Cs4InO9Y in R3, no. 146, 300 K
functional: ML-DFT (r2SCAN)
isotope-pure lattice thermal conductivity (LTC): 1.21 W/m·K

BaNOTl in Pca21, no. 29
functional: ML-DFT (r2SCAN)
isotope-pure κph at T = 300 K, averaged over directions (BTE, r2SCAN): 2.27 W/m·K

Ag3In3Ge4S14 in Cm, temperature: 300
functional: ML-DFT (r2SCAN)
isotope-pure κph at T = 300 K, averaged over directions (BTE, r2SCAN): 0.72 W/m·K

GeP2Sr5 in Pna21, no. 33
functional: ML-r²SCAN+rVV10
isotope-pure κph at T = 300 K, averaged over directions (BTE, r2SCAN): 1.11 W/m·K

Ho2PbTe4 in C2, no. 5, temperature: 300
functional: ML-DFT (r2SCAN)
isotope-pure κph at T = 300 K, averaged over directions (BTE, r2SCAN): 0.83 W/m·K

BaO6RuSb in P312, no. 149
functional: ML-DFT (r2SCAN)
isotope-pure κph at T = 300 K, averaged over directions (BTE, r2SCAN): 6.1 W/m·K

Ga2Ir3La5Na6O22 in R-3, no. 148, 300 K
functional: ML-DFT (r2SCAN)
isotope-pure lattice thermal conductivity (LTC): 1.93 W/m·K

CoK6S4 in P63mc, no. 186, 300 K
functional: ML-r²SCAN+rVV10
isotope-pure lattice thermal conductivity (LTC): 1.41 W/m·K

B2BaGeO6 in R-3, no. 148, 300 K
functional: ML-DFT (r2SCAN)
isotope-pure lattice thermal conductivity (LTC): 5.9 W/m·K

ordered AgYSe0.5Te1.5 in Pccn, no. 56
functional: ML-r²SCAN+rVV10
isotope-pure κph at T = 300 K, averaged over directions (BTE, r2SCAN): 0.79 W/m·K

CoF6In in R-3, no. 148, 300 K
functional: ML-DFT (r2SCAN)
isotope-pure lattice thermal conductivity (LTC): 6.9 W/m·K

KLuBeF6 in P21/m
functional: ML-r²SCAN+rVV10
isotope-pure κph at T = 300 K, averaged over directions (BTE, r2SCAN): 1.84 W/m·K

AgBaSb in P63/mmc, no. 194, 300 K
functional: ML-DFT (r2SCAN)
isotope-pure lattice thermal conductivity (LTC): 2.69 W/m·K

F5O2Sc3 in Pnma, no. 62, 300 K
functional: ML-DFT (r2SCAN)
isotope-pure lattice thermal conductivity (LTC): 3.8 W/m·K

NbSbO4 in Pna21, at 300 K
functional: ML-DFT (r2SCAN)
isotope-pure lattice thermal conductivity (LTC): 1.89 W/m·K

C24H24N10O8Zn in P-1, no. 2, 300 K
functional: ML-DFT (r2SCAN)
isotope-pure lattice thermal conductivity (LTC): 1.49 W/m·K

NiRb2Se3Te2 in Cc, no. 9, 300 K
functional: ML-DFT (r2SCAN)
isotope-pure lattice thermal conductivity (LTC): 0.37 W/m·K

ordered Mg0.25Cd0.5Hg0.25Te0.375Se0.625 in Pc, no. 7
functional: ML-r²SCAN+rVV10
isotope-pure κph at T = 300 K, averaged over directions (BTE, r2SCAN): 0.77 W/m·K

Nd3O6Pb in R-3, no. 148
functional: ML-DFT (r2SCAN)
isotope-pure κph at T = 300 K, averaged over directions (BTE, r2SCAN): 4.2 W/m·K

Ga3LaN4 in Cm, no. 8
functional: ML-DFT (r2SCAN)
isotope-pure κph at T = 300 K, averaged over directions (BTE, r2SCAN): 10.7 W/m·K

iron orthosilicate in R-3, no. 148, 300 K
functional: ML-r²SCAN+U
isotope-pure lattice thermal conductivity (LTC): 9.7 W/m·K

ZnIn3PSe4 in P1
functional: ML-r²SCAN+rVV10
isotope-pure κph at T = 300 K, averaged over directions (BTE, r2SCAN): 5.4 W/m·K

HfOTe in P213, temperature: 300
functional: ML-DFT (r2SCAN)
isotope-pure κph at T = 300 K, averaged over directions (BTE, r2SCAN): 6.8 W/m·K

HLi2O9P3 in P1, no. 1, 300 K
functional: ML-DFT (r2SCAN)
isotope-pure lattice thermal conductivity (LTC): 2.44 W/m·K

La7Cu16AuO32 in P1, at 300 K
functional: ML-r²SCAN+U
isotope-pure lattice thermal conductivity (LTC): 4.8 W/m·K

CsHgGaSe3 in C2/c, temperature: 300
functional: ML-DFT (r2SCAN)
isotope-pure κph at T = 300 K, averaged over directions (BTE, r2SCAN): 0.40 W/m·K

LiEuCu2F8 in I422, at 300 K
functional: ML-DFT (r2SCAN)
isotope-pure lattice thermal conductivity (LTC): 2.42 W/m·K

Tl4SrMn3F12 in Im-3m, at 300 K
functional: ML-r²SCAN+U
isotope-pure lattice thermal conductivity (LTC): 0.84 W/m·K

sodium sulfate-III, 300 K
functional: ML-DFT (r2SCAN)
isotope-pure lattice thermal conductivity (LTC): 1.72 W/m·K

AlGaSiTb2Te4 in P1, no. 1, temperature: 300
functional: ML-r²SCAN+rVV10
isotope-pure κph at T = 300 K, averaged over directions (BTE, r2SCAN): 2.20 W/m·K

InO48Sb31 in P1, no. 1, temperature: 300
functional: ML-DFT (r2SCAN)
isotope-pure κph at T = 300 K, averaged over directions (BTE, r2SCAN): 0.92 W/m·K

As6Sr3UY2 in C2/m, no. 12, 300 K
functional: ML-r²SCAN+rVV10
isotope-pure lattice thermal conductivity (LTC): 7.3 W/m·K